Estimates for ideal, clean interfaces

We ran ML-estimated r2SCAN+rVV10 on NiMnSb(100) with a β-Co(110) overlayer and found that its work per unit area to separate the interface into two free surfaces is 3.89 J m⁻². When CaMoO<sub>4</sub>(001) with a ZnSiN<sub>2</sub>(010) overlayer is calculated with ML-estimated r2SCAN+rVV10, the work per unit area to separate the interface into two free surfaces is 2.01 J m⁻². When Ca<sub>4</sub>As<sub>2</sub>O(001) with a TiC(100) overlayer is calculated with ML-estimated r2SCAN+rVV10 (remark: this method failed a lab check: work of separation), the work per unit area to separate the interface into two free surfaces is 0.8 J m⁻². We ran ML-estimated r2SCAN+rVV10 on NbP(001) with a TiB<sub>2</sub>(10-11) overlayer and found that its work per unit area to separate the interface into two free surfaces is 4.01 J m⁻².